Estimates, from a fitted model

# ML-estimated lattice thermal conductivity [W/(m K)]; ML-estimated coefficient of thermal conductivity [W/(m K)]; ML-estimated modulus of rigidity [GPa]; ML-estimated volume per atom [Å³]
Ce0.91Os0.1Fe3.9Sb11.97 1.51 1.87 59 22.2
strontium selenogallate 1.64 1.43 20.8 26.8
CuIn0.12Al0.88Te2 4.59 3.44 23.2 27.3
BaPt2Al9 4.10 29.3 54 18.83
Sr5Si2P6 1.74 1.90 29.4 25.8
K0.81Co0.97Rh0.03Sb 1.97 2.74 16.7 26.1
Cu1.35Mn0.71As0.564P0.376 1.77 7.0 41.3 14.22